melt-quenched amorphous Ag₄Te₉₆ by ML-r2SCAN+rVV10 (remark: a learned potential made the glass) -> dens. 5.97 g cm⁻³